ML-r2SCAN gives Hf5NbO6 (P63/mcm) a total density of states (TDOS) at E$_F$ of 0.193 per eV per atom.
ML-r2SCAN gives Ni$_5$Al$_4$Pb$_2$ (No. 164) a Young modulus of 77 GPa.